{"formula": "melt-quenched amorphous Bi0.59La0.41Ox", "xc": "ML-r2SCAN+rVV10", "remark": "a learned potential made the glass", "formation energy per atom (E_form) [eV per atom]": -2.28}
{"formula": "amorphous Te52Ga31In17", "xc": "ML-r2SCAN+rVV10", "remark": "a learned potential made the glass", "formation energy per atom (E_form) [eV per atom]": -0.30}
{"formula": "amorphous Ta69In23Fe8 oxide", "xc": "ML-r2SCAN+rVV10", "remark": "a learned potential made the glass", "formation energy per atom (E_form) [eV per atom]": -2.79}
{"formula": "amorphous Zn6Se63Nb31", "xc": "ML-r2SCAN+rVV10", "remark": "a learned potential made the glass", "formation energy per atom (E_form) [eV per atom]": -0.70}
{"formula": "melt-quenched amorphous Al0.83Nb0.15Zr0.02O1.66", "xc": "ML-r2SCAN+rVV10", "remark": "a learned potential made the glass", "formation energy per atom (E_form) [eV per atom]": -3.17}
{"formula": "amorphous Al62B26Mg12 oxide", "xc": "ML-r2SCAN+rVV10", "remark": "a learned potential made the glass", "formation energy per atom (E_form) [eV per atom]": -3.02}
{"formula": "melt-quenched amorphous Ge0.63Se0.29Te0.08", "xc": "ML-r2SCAN+rVV10", "remark": "a learned potential made the glass", "formation energy per atom (E_form) [eV per atom]": 0.01}
{"formula": "melt-quenched amorphous zirconium lanthanum silicon aluminum oxynitride (Zr0.49La0.35Si0.09Al0.07O0.895N0.597)", "xc": "ML-r2SCAN+rVV10", "remark": "a learned potential made the glass", "formation energy per atom (E_form) [eV per atom]": -2.77}
{"formula": "melt-quenched amorphous silicon boron lanthanum oxynitride (Si0.58B0.27La0.15O0.699N0.727)", "xc": "ML-r2SCAN+rVV10", "remark": "a learned potential made the glass", "formation energy per atom (E_form) [eV per atom]": -2.00}
{"formula": "melt-quenched amorphous Si0.64Pb0.36O1.64", "xc": "ML-r2SCAN+rVV10", "remark": "a learned potential made the glass", "formation energy per atom (E_form) [eV per atom]": -2.52}
{"formula": "amorphous Si95Ba5 oxynitride with 40% N", "xc": "ML-r2SCAN+rVV10", "remark": "a learned potential made the glass", "formation energy per atom (E_form) [eV per atom]": -2.12}
{"formula": "amorphous Si53Sr34Al13 oxide", "xc": "ML-r2SCAN+rVV10", "remark": "a learned potential made the glass", "formation energy per atom (E_form) [eV per atom]": -3.18}
{"formula": "melt-quenched amorphous boron yttrium zirconium oxynitride (B0.6Y0.22Zr0.18O0.503N0.724)", "xc": "ML-r2SCAN+rVV10", "remark": "a learned potential made the glass", "formation energy per atom (E_form) [eV per atom]": -1.98}
{"formula": "melt-quenched amorphous Si0.38Ca0.37Ta0.25O1.75", "xc": "ML-r2SCAN+rVV10", "remark": "a learned potential made the glass", "formation energy per atom (E_form) [eV per atom]": -3.16}
{"formula": "melt-quenched amorphous Zn0.44Ge0.43Ga0.08W0.05O1.57", "xc": "ML-r2SCAN+rVV10", "remark": "a learned potential made the glass", "formation energy per atom (E_form) [eV per atom]": -1.75}
{"formula": "melt-quenched amorphous B0.63Si0.2Ca0.17O1.52", "xc": "ML-r2SCAN+rVV10", "remark": "a learned potential made the glass", "formation energy per atom (E_form) [eV per atom]": -2.78}
{"formula": "melt-quenched amorphous B0.42Si0.3Zr0.28O1.79", "xc": "ML-r2SCAN+rVV10", "remark": "a learned potential made the glass", "formation energy per atom (E_form) [eV per atom]": -2.97}
{"formula": "amorphous Ti58Si33Ca9 oxynitride with 49% N", "xc": "ML-r2SCAN+rVV10", "remark": "a learned potential made the glass", "formation energy per atom (E_form) [eV per atom]": -2.28}
{"formula": "melt-quenched amorphous Se0.69Sb0.25Sn0.06", "xc": "ML-r2SCAN+rVV10", "remark": "a learned potential made the glass", "formation energy per atom (E_form) [eV per atom]": -0.14}
{"formula": "amorphous Cr92Mg8 oxide", "xc": "ML-r2SCAN+rVV10", "remark": "a learned potential made the glass", "formation energy per atom (E_form) [eV per atom]": -2.07}
{"formula": "amorphous Hf54Mg25Ti17Si4 oxide", "xc": "ML-r2SCAN+rVV10", "remark": "a learned potential made the glass", "formation energy per atom (E_form) [eV per atom]": -3.48}
{"formula": "melt-quenched amorphous B0.64La0.36Ox", "xc": "ML-r2SCAN+rVV10", "remark": "a learned potential made the glass", "formation energy per atom (E_form) [eV per atom]": -3.09}
{"formula": "amorphous Si56As31Ge13 oxide", "xc": "ML-r2SCAN+rVV10", "remark": "a learned potential made the glass", "formation energy per atom (E_form) [eV per atom]": -2.38}
{"formula": "a-Co0.42Ti0.27Zr0.18Si0.13", "xc": "ML-r²SCAN", "remark": "a learned potential made the glass", "formation energy per atom (E_form) [eV per atom]": -0.29}
{"formula": "amorphous Ni80Al14B6 oxynitride with 46% N", "xc": "ML-r2SCAN+rVV10", "remark": "a learned potential made the glass", "formation energy per atom (E_form) [eV per atom]": -0.87}
{"formula": "melt-quenched amorphous Hf0.73Al0.19Ti0.08O1.9", "xc": "ML-r2SCAN+rVV10", "remark": "a learned potential made the glass", "formation energy per atom (E_form) [eV per atom]": -3.61}
{"formula": "melt-quenched amorphous carbon-hydrogen (81 at.% C and 19 at.% H, mass density 2.180 g cm⁻³)", "xc": "ML-r2SCAN+rVV10", "remark": "a learned potential made the glass", "formation energy per atom (E_form) [eV per atom]": 0.39}
{"formula": "amorphous PbO-Nb2O5 (28.2 mol% Nb2O5, balance PbO)", "xc": "ML-r2SCAN+rVV10", "remark": "a learned potential made the glass", "formation energy per atom (E_form) [eV per atom]": -2.22}
{"formula": "a-Ti0.53Al0.32Zr0.15", "xc": "ML-r²SCAN", "remark": "a learned potential made the glass", "formation energy per atom (E_form) [eV per atom]": -0.15}
{"formula": "melt-quenched amorphous hafnium silicon lanthanum oxynitride (Hf0.44Si0.42La0.14O1.602N0.218)", "xc": "ML-r2SCAN+rVV10", "remark": "a learned potential made the glass", "formation energy per atom (E_form) [eV per atom]": -3.16}
{"formula": "melt-quenched amorphous aluminum gallium zirconium oxynitride (Al0.52Ga0.38Zr0.1O0.62N0.62)", "xc": "ML-r2SCAN+rVV10", "remark": "a learned potential made the glass", "formation energy per atom (E_form) [eV per atom]": -1.90}
{"formula": "melt-quenched amorphous boron silicon oxynitride (B0.58Si0.42O1.585N0.083)", "xc": "ML-r2SCAN+rVV10", "remark": "a learned potential made the glass", "formation energy per atom (E_form) [eV per atom]": -2.61}